Machine-learning estimates, not calculations

ML-r2SCAN+rVV10 gives the Y (0001)–α-MoB-structured WB (110) interface (remark: this method has passed no lab check, and failed one on pairs that react) a work of separation of 3.57 J/m².
ML-r2SCAN+rVV10 gives a film of cubic AcH₂ (111) on cubic HfO₂ (111) (remark: this method failed a lab check: work of separation) a work of separation of 0.95 J/m².
ML-r2SCAN+rVV10 gives Pm-3m MgAg(110) on Pnma TiSi(001) a work of separation of 1.9 J/m².
ML-r2SCAN+rVV10 predicts that a film of monoclinic BaBiO₃ (111) on cubic CsH (110) has a work of separation of 0.87 J/m².